Estimated by a model fitted to DFT

formula, symmetry, case, functional, result
diamond-cubic Ge, Fd-3m, Be(Ge)-N(Ge) complex, ML-estimated HSE06, binding energy (positive if they attract) (Be_Ge(-2) + N_Ge(+1) → Be_Ge–N_Ge(-1)) 1.03 eV
rutile GeO2, P42/mnm, N on O's site next to interstitial Fe, ML-predicted HSE06, binding energy (positive if they attract) (N_O(0) + Fe_i(+3) → N_O–Fe_i(+3)) 0.75 eV
tungstenite (WS2), P6_3/mmc, Mg(W)-Re(W) complex, ML-estimated HSE06, binding energy (positive if they attract) (Mg_W(-3) + Re_W(+1) → Mg_W–Re_W(-2)) 1.52 eV
monoclinic HfO2, -, Fe(Hf)-H(i) complex, surrogate HSE06, binding energy (positive if they attract) (between neutral defects) 4.89 eV
zinc-blende SiGe, F-43m, "B on Si's site next to Sb on Ge's site, an ordered alloy", ML-predicted HSE06, binding energy (positive if they attract) (between neutral defects) 1.61 eV
2H-WSe2, -, Mg(W)-P(Se) complex, ML-estimated HSE06, binding energy (positive if they attract) (Mg_W(0) + P_Se(0) → Mg_W–P_Se(0)) 0.76 eV
monoclinic ZrO2, P2_1/c, S(O)-Zn(Zr) complex, surrogate HSE06, binding energy (positive if they attract) (S_O(+2) + Zn_Zr(-2) → S_O–Zn_Zr(0)) 2.23 eV
CuAu-I ordered InGaAs2, P-4m2, "Ca on In's site next to interstitial Co, an ordered alloy", ML-estimated HSE06, binding energy (positive if they attract) (Ca_In(-1) + Co_i(+2) → Ca_In–Co_i(+1)) 0.78 eV
α-quartz SiO2, -, Ca(Si)-N(O) complex, ML-estimated HSE06, binding energy (positive if they attract) (Ca_Si(0) + N_O(0) → Ca_Si–N_O(0)) 2.66 eV
A-type La2O3, -, C(O)-Vac(O) complex, estimated HSE06, binding energy (positive if they attract) (between neutral defects) 2.36 eV
zincite (zinc monoxide), -, boron on the zinc site next to phosphorus on the zinc site, estimated HSE06, binding energy (positive if they attract) (between neutral defects) 0.06 eV
rutile SnO2, P42/mnm, Ga on Sn's site next to P on Sn's site, ML-predicted HSE06, binding energy (positive if they attract) (Ga_Sn(0) + P_Sn(+1) → Ga_Sn–P_Sn(+1)) 0.54 eV
rock-salt MgO, -, Sc(Mg)-Be(i) complex, ML-predicted HSE06, binding energy (positive if they attract) (Sc_Mg(0) + Be_i(0) → Sc_Mg–Be_i(0)) 0.72 eV
zinc-blende GaAs, F-43m, La(Ga)-Sn(Ga) complex, ML-predicted HSE06, binding energy (positive if they attract) (between neutral defects) -0.01 eV
molybdenite (MoS2), P6_3/mmc, Ag(Mo)-N(S) complex, ML-HSE06, binding energy (positive if they attract) (Ag_Mo(-2) + N_S(-1) → Ag_Mo–N_S(-3)) -0.56 eV
2H-AlN, -, La(Al)-Li(Al) complex, ML-predicted HSE06, binding energy (positive if they attract) (La_Al(+1) + Li_Al(+1) → La_Al–Li_Al(+2)) 1.03 eV
rhombohedral LaAlO3, R-3c, Na(La)-W(La) complex, ML-estimated HSE06, binding energy (positive if they attract) (Fermi level at mid-gap) 0.85 eV
theta-Al2O3, C2/m, Ag on Al's site next to La on Al's site, ML-predicted HSE06, binding energy (positive if they attract) (between neutral defects) 0.59 eV
4H-SiC, -, Al(Si)-F(i) complex, surrogate HSE06, binding energy (positive if they attract) (Al_Si(-1) + F_i(-1) → Al_Si–F_i(-2)) -0.27 eV
beta-Ga2O3, -, La(Ga)-Ti(Ga) complex, surrogate HSE06, binding energy (positive if they attract) (between neutral defects) 0.05 eV
diamond cubic Si, -, Ag(Si)-Sb(Si) complex, surrogate HSE06, binding energy (positive if they attract) (between neutral defects) 1.12 eV
HfSiO4, I41/amd, Ge on Si's site next to La on Hf's site, estimated HSE06, binding energy (positive if they attract) (Ge_Si(0) + La_Hf(0) → Ge_Si–La_Hf(0)) 0.12 eV
fluorite CaF2, -, Te(F)-Y(Ca) complex, surrogate HSE06, binding energy (positive if they attract) (between neutral defects) 5.56 eV
zinc-blende CdTe, F-43m, Ca(Cd)-N(Te) complex, ML-predicted HSE06, binding energy (positive if they attract) (Ca_Cd(0) + N_Te(-1) → Ca_Cd–N_Te(-1)) 0.48 eV
zinc-blende GaSb, F-43m, Al on Ga's site next to interstitial Li, ML-predicted HSE06, binding energy (positive if they attract) (Al_Ga(0) + Li_i(+1) → Al_Ga–Li_i(+1)) -0.02 eV
cubic diamond (C), -, Sr(C)-Vac(C) complex, ML-estimated HSE06, binding energy (positive if they attract) (Sr_C(-2) + v_C(-1) → Sr_C–v_C(-3)) 7.65 eV
monoclinic HfZrO4 (hafnium zirconium oxide), Pc, "Ba(Hf)-La(Hf) complex, ordered alloy", ML-HSE06, binding energy (positive if they attract) (Ba_Hf(+1) + La_Hf(+1) → Ba_Hf–La_Hf(+2)) 0.16 eV
hexagonal BN, -, Mg(B)-Sc(B) complex, estimated HSE06, binding energy (positive if they attract) (Mg_B(+1) + Sc_B(0) → Mg_B–Sc_B(+1)) 1.33 eV
zinc-blende ZnS, -, Ca(Zn)-Re(Zn) complex, ML-estimated HSE06, binding energy (positive if they attract) (between neutral defects) 0.14 eV
cubic Sc2O3, Ia-3, Li on Sc's site next to interstitial N, ML-estimated HSE06, binding energy (positive if they attract) (Li_Sc(-2) + N_i(-1) → Li_Sc–N_i(-3)) -0.13 eV
monoclinic InGaZnO4 (indium gallium zinc oxide), P2/m, "Lu(Ga)-H(i) complex, ordered alloy", ML-HSE06, binding energy (positive if they attract) (between neutral defects) 0.22 eV
beta-Si3N4, -, La(Si)-Vac(Si) complex, ML-estimated HSE06, binding energy (positive if they attract) (La_Si(-1) + v_Si(-1) → La_Si–v_Si(-2)) 2.01 eV